Properties predicted by machine learning (not simulated directly).

Formula & Method & Remark & Barrier height Φ$_{Bn}$ [eV] \\
\hline
titanium aluminide/c-BN(110) Schottky contact & ML-r2SCAN with HSE06 band edges & this method failed a lab check & 3.23 \\
AgZn/silicon(100) Schottky contact, with interfacial Be & ML-r2SCAN with HSE06 band edges & this method failed a lab check & 0.62 \\
Zr$_{2}$Pd/β-Ga$_{2}$O$_{3}$($\bar{2}$01) Schottky contact & ML-r2SCAN with HSE06 band edges & this method failed a lab check & -0.27 \\
YSn$_{3}$/gallium antimonide (100) Schottky contact & ML-r2SCAN with HSE06 band edges & this method failed a lab check & 0.09 \\
erbium dihydride/gallium phosphide (110) Schottky contact & ML-r2SCAN with HSE06 band edges & this method failed a lab check; 4f levels left out & 1.01 \\
Rh$_{2}$Ge/SiGe(100) Schottky contact & ML-r2SCAN with HSE06 band edges & this method failed a lab check & 0.78 \\
NbGa$_{3}$/indium arsenide (100) Schottky contact & ML-r2SCAN with HSE06 band edges & this method failed a lab check & -0.40 \\
VIr3 on Si(110) & ML-r2SCAN with HSE06 band edges & this method failed a lab check & 0.67 \\